# Learned estimates of DFT results for materials that may not exist (not calculations)

When hexagonal CaFO3RbSe [P-62m, No. 189] is calculated with ML-r²SCAN, the F_vib(50 K) is 51.4 meV per atom.